Estimated by a model fitted to DFT

[ML-r2SCAN+rVV10] hexagonal MoC (112̄0)/hexagonal ZnS (0001)A [4H polytype] stack (remark: this method failed a lab check: work of separation): work of interfacial separation = 1.33 J/m²
[ML-r2SCAN+rVV10] cubic SrTl (110)/rhombohedral Bi (011̄2) stack: work of interfacial separation = 1.17 J/m²